{"formula": "CuAc2O4", "sg": "I41/amd", "xc": "ML-r2SCAN+U", "ΘD [K]": 347}
{"formula": "BaMgZnY2", "sg": "I-4m2", "xc": "ML-DFT (r2SCAN)", "ΘD [K]": 217}